{"compound": "molybdenum dioxide (101) [P42/mnm]/chromium dioxide (110) [P42/mnm] junction", "method": "ML-r²SCAN+rVV10", "ΔΦ (MoO2 relative to CrO2) [eV]": -2.40}